Machine-learning estimates (not simulated directly).

Task: estimate the ML-r2SCAN result for amorphous Co49Ni16Zr31Al4 (remark: a learned potential made the glass; the modulus is about 15% above a fully relaxed glass's).
Answer: tensile modulus 115 GPa

Task: estimate the ML-r2SCAN+rVV10 result for amorphous Si50N34B16 at 2.589 g/cm³ (remark: a learned potential made the glass).
Answer: tensile modulus 172 GPa